# ML estimates for known or invented materials (not simulated directly)

crystal; method; remark; estimated E_gap (incl. tail states) [eV]
amorphous 73.7MgO·11.7Ta2O5·14.5SiO2; ML-r²SCAN; a learned potential made the glass; 4.00